Estimates for ideal, clean interfaces

## hexagonal Pt2Ge(10-10)/cubic LaRh2(100)
ML-r2SCAN+rVV10 results
separation work: 3.38 J m⁻²

## bcc Li(110)/tetragonal Nb3Si2(110)
ML-r2SCAN+rVV10 results
separation work: 2.34 J m⁻²

## cubic RuS2(100)/rhombohedral Al2O3(11-23)
ML-r2SCAN+rVV10 results
separation work: 0.69 J m⁻²

## cubic ScB12(110)/zinc-blende ZnTe(110)
ML-r2SCAN+rVV10 results
remark: this method failed a lab check: work of separation
separation work: 1.42 J m⁻²

## cubic TiIr3(100)/hexagonal Ru(10-11)
ML-r2SCAN+rVV10 results
separation work: 5.7 J m⁻²

## tetragonal Bi2O2Se(112)/CaFe2O4-type SrIn2O4(100)
ML-r2SCAN+rVV10 results
separation work: 1.6 J m⁻²

## Pm-3m VRh3(110) on Pnma GdScO3(100)
ML-r2SCAN+rVV10 results
remark: this method failed a lab check: work of separation
separation work: 2.8 J m⁻²

## orthorhombic La4O4Se3(100)/orthorhombic LaAsTe(001)
ML-r2SCAN+rVV10 results
separation work: 0.72 J m⁻²

## monoclinic Sr2Ru3O10(10-1)/monoclinic LaTaO4(001)
ML-r2SCAN+rVV10 results
remark: this method failed a lab check: work of separation
separation work: 1.36 J m⁻²

## P-6m2 WC(10-10) on Fm-3m Co2MnSi(110)
ML-r2SCAN+rVV10 results
separation work: 4.35 J m⁻²

## monoclinic Nb6C5(11-1)/cubic ZrB12(111)
ML-r2SCAN+rVV10 results
separation work: 4.08 J m⁻²

## monoclinic TaTe2(20-1)/hexagonal TaB2(0001)
ML-r2SCAN+rVV10 results
separation work: 1.58 J m⁻²

## bcc W(110)/orthorhombic P(010)
ML-r2SCAN+rVV10 results
remark: this method failed a lab check: work of separation
separation work: 2.93 J m⁻²

## trigonal TiSe2(0001)/cubic GaN(110)
ML-r2SCAN+rVV10 results
remark: this method failed a lab check: work of separation
separation work: 0.48 J m⁻²

## P63/mcm Mn5Ge3(10-10) on P-4m2 CdZnTe2(100) [zincblende (110)]
ML-r2SCAN+rVV10 results
remark: this method failed a lab check: work of separation
separation work: 0.94 J m⁻²

## cubic ZrMo2(110)/cubic KBr(110)
ML-r2SCAN+rVV10 results
remark: this method failed a lab check: work of separation
separation work: 0.75 J m⁻²

## hexagonal Ru(10-10)/monoclinic As2Te3(100)
ML-r2SCAN+rVV10 results
remark: this method failed a lab check: work of separation
separation work: 2.87 J m⁻²

## α-MoB(001)/rhombohedral Bi2GeTe4(0001)
ML-r2SCAN+rVV10 results
remark: this method failed a lab check: work of separation
separation work: 0.83 J m⁻²

## orthorhombic CoGe2(201)/tetragonal FePt(001)
ML-r2SCAN+rVV10 results
separation work: 3.82 J m⁻²

## orthorhombic GeF2(101)/trigonal ZrSe2(0001)
ML-r2SCAN+rVV10 results
separation work: 0.2 J m⁻²

## P-3m1 CaI2(0001) on P-62m CaP(10-10)
ML-r2SCAN+rVV10 results
separation work: 0.33 J m⁻²

## tetragonal Sn(100)/zircon-type HfSiO4(110)
ML-r2SCAN+rVV10 results
remark: this method failed a lab check: work of separation
separation work: 0.36 J m⁻²

## tetragonal Ta4N5(001)/cubic TiC(100)
ML-r2SCAN+rVV10 results
separation work: 2.58 J m⁻²

## cubic FeCo(110)/rhombohedral KYS2(0001)
ML-r2SCAN+rVV10 results
remark: this method failed a lab check: work of separation
separation work: 0.39 J m⁻²